glassy Ni-N-Mo (21 at.% N and 13 at.% Mo, balance Ni) | ML-r²SCAN (remark: a learned potential made the glass) | formation energy: 0.08 eV/atom